At the ML-r2SCAN with HSE06 band edges level, Rh incorporated on the In sublattice in CIn$_{4}$O$_{4}$ [Cmc2$_{1}$] (remark: further charges may be stable) shows a trap level E$_{t}$ − E$_{v}$ (+/0) of 0.91 eV.
At the ML-HSE06 + SOC level, the ZnS–In$_{0.75}$Al$_{0.25}$As$_{0.0625}$P$_{0.9375}$ heterointerface, pseudomorphic on GaAs(001) (remark: this method failed a lab check) shows a valence band lineup (first layer measured from the second layer) of -0.88 eV.
According to ML-r2SCAN with HSE06 band edges, O on N's site in YAl7N8 [Cm] (in the growth that favours it most) (remark: further charges may be stable) has an E$_{form}$ (E$_{F}$ at midgap) of -0.27 eV.
At the ML-r2SCAN+rVV10 level, Si as a dilute alloying solute in P [R$\bar{3}$m] shows a solution energy relative to the elemental solute of 0.51 eV.
At the ML-DFT-r2SCAN level, the (011) face of AlGaHfZn [Pmmm] shows an electron work function of 4.15 eV.
According to ML-r2SCAN+rVV10, monolayer MoSSe (S side down) on Au(100) has a W$_{ad}$ (unrelaxed) of 0.76 J/m².
At the ML-DFT-r2SCAN level, the (101) face of Cu$_{2}$MoO$_{8}$W [P$\bar{1}$] shows a surface energy γ of 0.53 J/m².
At the ML-DFT-r2SCAN level, crystalline Ti3CoC4 on amorphous Al2O3 with 2 O/nm² between them (remark: a learned potential made the glass; this method failed a lab check) shows an effective workfunction Φ$_{eff}$ of 3.69 eV.
At the ML-DFT-r2SCAN level, CoCu$_{5}$ [C2/m] shows a bulk elastic modulus of 167 GPa.
At the ML-DFT-r2SCAN level, Ga$_{5}$Mg$_{2}$Mn$_{12}$Ni$_{12}$ [Im$\bar{3}$m] shows a predicted E$_{gap}$ of 0.00 eV.
At the ML-DFT-r2SCAN level, TlMgF5 [C2/c] shows a CBM effective mass of 0.68 m_e.
According to ML-DFT-r2SCAN, amorphous Al33Zr29Si22Hf16 oxide (remark: a learned potential made the glass) has an ε$_{s}$ of 12.4.
At the ML-DFT-r2SCAN level, Cr as a dilute alloying solute in face-centered cubic Pt shows a solution energy relative to the elemental solute of -1.54 eV.
At the ML-DFT-r2SCAN level, a neutral Tl vacancy defect in BaTl$_{4}$ [C2/m] (Tl-rich limit) shows a ΔE$_{f}$ of 0.38 eV.
At the ML-DFT-HSE06 level, a F vacancy defect in AgBaFSe [P4/nmm] (remark: further charges may be stable) shows a trap level E$_{t}$ − E$_{v}$ (+/0) of 2.03 eV.
According to ML-DFT-HSE06, B$_{2}$LaO$_{8}$Sr$_{2}$Y [C2/c] has a predicted E$_{gap}$ of 5.96 eV.
At the ML-HSE06 + SOC level, the AlAs$_{0.0625}$P$_{0.6875}$Sb$_{0.25}$–AlAs$_{0.8125}$P$_{0.1875}$ heterointerface, pseudomorphic on GaAs(001) (remark: this method failed a lab check) shows a valence band lineup (first layer measured from the second layer) of 0.33 eV.
According to ML-DFT-r2SCAN, the (310) face of Ba$_{3}$F$_{2}$N$_{2}$Sr [Cm] has an ionization energy of 2.00 eV.
At the ML-DFT-HSE06 level, a H vacancy defect in C$_{21}$H$_{48}$N$_{3}$NaZn [P1] (remark: further charges may be stable) shows a trap level E$_{t}$ − E$_{v}$ (+/0) of 1.07 eV.
According to ML-r2SCAN+rVV10 with HSE06 band edges, the Pbcn AlTaO$_{4}$ (010)/R$\bar{3}$m MgAl$_{2}$Se$_{4}$ (0001) interface, fit 2 has a valence band lineup (film measured from the substrate) of -2.09 eV.
According to ML-DFT-r2SCAN, Ir$_{5}$PRh [P3] has a shear modulus G of 139 GPa.
At the ML-DFT-r2SCAN level, AmCr$_{2}$NaO$_{8}$ [Cmcm] shows a directionally averaged lattice thermal conductivity κ$_{l}$ at 300 K for a monoisotopic composition (Peierls–Boltzmann equation, r2SCAN) of 1.89 W/m-K.
According to ML-r2SCAN+rVV10, amorphous S$_{0.48}$In$_{0.32}$Ge$_{0.2}$ (remark: a learned potential made the glass) has a Young's modulus of elasticity of 41.4 GPa.
At the ML-r2SCAN+rVV10 level, P2$_{1}$/m PbTi$_{3}$O$_{7}$ (101)/I$\bar{4}$ ZnGa$_{2}$Se$_{4}$ (100) (remark: this method failed a lab check) shows a work of separation W$_{sep}$ of 0.31 J/m².
According to ML-r2SCAN+rVV10, a Be(0001) [P6₃/mmc]/RbLaS₂(0001) [R3̄m] stack (remark: this method failed a lab check) has a work of separation W$_{sep}$ of 0.30 J/m².
At the ML-DFT-r2SCAN level, Mo3As on amorphous ZrO2 (remark: a learned potential made the glass) shows a W$_{sep}$ (unrelaxed) of 1.50 J/m².
According to ML-r2SCAN+U+rVV10, the (110) surface of HS2 [F-43m] has an ionization energy of 6.04 eV.
According to ML-DFT-r2SCAN, ZnO (10$\bar{1}$0) with a TaMoN overlayer has an interfacial energy γ of -1.37 J/m².
According to ML-DFT-r2SCAN, B$_{6}$BeNi$_{2}$Y$_{3}$ [Cmmm] has a bulk elastic modulus of 158 GPa.
At the ML-r2SCAN+rVV10 with HSE06 band edges level, the Fm$\bar{3}$m Ar (110)/P6$_{3}$/m Si$_{3}$N$_{4}$ (10$\bar{1}$0) interface shows a valence band lineup (film measured from the substrate) of -3.97 eV.
At the ML-DFT-r2SCAN level, a neutral Fe vacancy defect in AlCFe$_{2}$ [P6$_{3}$/mmc] (Fe-rich limit) shows a ΔE$_{f}$ of 1.48 eV.
At the ML-DFT-r2SCAN level, Ca$_{3}$Ga$_{4}$O$_{9}$ [P$\bar{1}$] shows an electronic contribution to the dielectric constant of 3.16.